Q: What does ML-r2SCAN+rVV10 give for the (001) surface plane of CsPa2Be6Ir3Ru3O15 in P1, #1?
A: The specific surface energy is 0.6 J/m2.

Task: estimate the ML-r2SCAN+rVV10 result for KAgS in P21/c.
Answer: mean linear CTE at 300 K 23 ppm/K

Q: What does ML-r2SCAN+U give for Cs2NbF6 in C2/m, #12?
A: The E_f is -3.3 eV atom⁻¹.

Task: estimate the ML-r²SCAN result for CuScW2O8 in C2/c, #15 (remark: without LO-TO splitting).
Answer: highest-frequency Γ mode without LO–TO splitting 875 cm^-1

Q: What does ML-r2SCAN+rVV10 give for Fm-3m NaF(100) on Pm-3m TbCa(100) (remark: this method failed a lab check)?
A: The interface separation energy is 0.6 J/m2.

Task: estimate the ML-r2SCAN+rVV10 result for monolayer MoSe2 on TiS2.
Answer: work of adhesion W_adh for rigid separation 0.3 J/m2

Q: What does ML-r²SCAN give for CsP2PbBrO7 in C2/c, #15?
A: The predicted band gap is 3.6 eV.

Q: What does ML-r2SCAN+rVV10 with HSE06 band edges give for a N-on-Te substitution in ordered Hg0.25Cd0.75Te in P-43m, #215 (remark: further charges may be stable)?
A: The ε(-/0) − Ev is 0.1 eV.

Q: What does ML-r2SCAN+rVV10 give for monolayer BiOBr on a Ru(10-11) electrode?
A: The work of adhesion W_adh for rigid separation is 0.6 J/m2.

Q: What does ML-r2SCAN+rVV10 give for the Cr(110)–Ga2O3(100) (β-gallia structure) interface (remark: this method failed a lab check)?
A: The work of interfacial separation per unit area is 1.4 J/m2.

Task: estimate the ML-r²SCAN result for Zr4Co5Al in P4/mmm.
Answer: E_f -0.3 eV atom⁻¹

Task: estimate the ML-r2SCAN+rVV10 result for Cs3KCl4 in Cmmm.
Answer: hole eff. mass 3.1 m_e

Q: What does ML-r²SCAN give for BaZn3Ni2 in C2/m, #12?
A: The ρ(300 K) is 37 uOhm cm.

Q: What does ML-HSE06 give for C12H8Br2N2O2Os in Pc?
A: The predicted band gap is 2.9 eV.

Q: What does ML-r²SCAN give for the (201) surface plane of La3Te2 in Pnma, #62?
A: The E_vac − EF is 2.8 eV.

Q: What does an ML model of a dielectric-dependent hybrid with spin–orbit coupling give for SrTi0.75Ge0.25O3/Ba0.5Ca0.5Zr0.25Hf0.75O3 on SrHf0.25Ti0.75O3(001) (remark: this method failed a lab check)?
A: The band offset CBM(Ba0.5Ca0.5Zr0.25Hf0.75O3) − CBM(SrTi0.75Ge0.25O3) is 1.7 eV.